A fitted model's guesses for possibly hypothetical materials (not first-principles results).

With ML-r²SCAN, we obtain for Cu2Mg6Pt [Immm] an absorption of a small sphere in water (400 to 700 nm) of 16 μm²/μm³.
Calculations on Er2PdAu [Cmmm] with ML-r²SCAN yield an absorption of a small sphere in water (400 to 700 nm) of 33 μm²/μm³.
Calculations on ZnSiGaSn [F-43m] with ML-r²SCAN yield an absorption of a small sphere in water (400 to 700 nm) of 6.5 μm²/μm³.
Calculations on As6CuLa4PPd8 [Pm] with ML-r²SCAN yield an absorption of a small sphere in water (400 to 700 nm) of 16 μm²/μm³.
With ML-r²SCAN, we obtain for Mg20Ag12SnP3 [I4/mmm] an absorption of a small sphere in water (400 to 700 nm) of 15 μm²/μm³.
Calculations on Ba2IrPtSe2 [P1] with ML-r²SCAN yield an absorption of a small sphere in water (400 to 700 nm) of 14 μm²/μm³.
With ML-r²SCAN, we obtain for ErPd2Ti2 [I4/mmm] an absorption of a small sphere in water (400 to 700 nm) of 19 μm²/μm³.
Calculations on Sc6Tl9MoRu2 [R-3m] with ML-r²SCAN yield an absorption of a small sphere in water (400 to 700 nm) of 13 μm²/μm³.